Surrogate-model predictions

We ran ML-DFT-HSE06 on Al on Si's site next to Cl on Si's site in 3C-SiC (space group F-43m) and found that its binding energy E$_{b}$ (energy released on pairing) for E$_{F}$ at the VBM is 1.16 eV. We ran ML-DFT-HSE06 on a molybdenum-for-lanthanum substitution complexed with a hafnium-for-aluminum substitution in rhombohedral lanthanum aluminate (remark: shallow levels aren't counted) and found that its (4+/3+) charge transition level above the VBM is 1.78 eV. We ran estimated DFT-r2SCAN on nitrogen-vacancy-assisted migration of nitrogen-site platinum in WC-type tantalum nitride (space group P$\bar{6}$m2) and found that its migration barrier is 5.02 eV. When S on N's site next to interstitial H in beta-Si3N4 (space group P63/m) is calculated with surrogate DFT-HSE06, the binding energy E$_{b}$ (energy released on pairing) for neutral pair from neutral constituents is 3.42 eV. We ran estimated DFT-HSE06 on nitrogen in an interstitial position complexed with a boron-for-hafnium substitution in monoclinic hafnium oxide (space group P2$_{1}$/c) (remark: shallow levels aren't counted) and found that its (0/2-) charge transition level above the VBM is 3.07 eV. When a vanadium-for-germanium substitution complexed with a palladium-for-germanium substitution in zinc blende SiGe (space group F$\bar{4}$3m) (an ordered alloy) is calculated with ML-DFT-HSE06, the binding energy E$_{b}$ (energy released on pairing) for Pd$_{Ge}^{-}$ + vanadium$_{Ge}^{+}$ ⇌ (Pd$_{Ge}$–vanadium$_{Ge}$)$^{0}$ is 0.45 eV. We ran surrogate DFT-HSE06 on a silicon-for-gallium substitution complexed with an arsenic-for-oxygen substitution in monoclinic gallium oxide and found that its binding energy E$_{b}$ (energy released on pairing) for As$_{O}^{5+}$ + Si$_{Ga}^{+}$ + h⁺ ⇌ (As$_{O}$–Si$_{Ga}$)$^{7+}$ is -1.57 eV. We ran ML-estimated DFT-HSE06 on a gallium-for-silicon substitution complexed with a beryllium-for-silicon substitution in alpha-quartz silica (space group P3$_{2}$21) (remark: shallow levels aren't counted) and found that its (-/2-) charge transition level above the VBM is 3.21 eV. When Mg on C's site next to Sb on C's site in C (space group Fd-3m) is calculated with ML-predicted DFT-HSE06 (remark: shallow levels aren't counted), the donor ionization energy (+/0) is 2.12 eV. When an iodine-for-oxygen substitution complexed with a carbon-for-oxygen substitution in rutile germanium dioxide is calculated with surrogate DFT-HSE06, the binding energy E$_{b}$ (energy released on pairing) for C$_{O}^{-}$ + I$_{O}^{+}$ ⇌ (C$_{O}$–I$_{O}$)$^{0}$ is 1.02 eV. We ran ML-predicted DFT-HSE06 on I on N's site next to W on Ga's site in wurtzite GaN (space group P63mc) and found that its binding energy E$_{b}$ (energy released on pairing) for I$_{N}^{0}$ + W$_{Ga}^{+}$ ⇌ (I$_{N}$–W$_{Ga}$)$^{+}$ is 0.93 eV. We ran ML-DFT-HSE06 on iron in an interstitial position complexed with a zinc vacancy in wurtzite zinc oxide (remark: shallow levels aren't counted) and found that its (+/0) charge transition level above the VBM is 0.96 eV.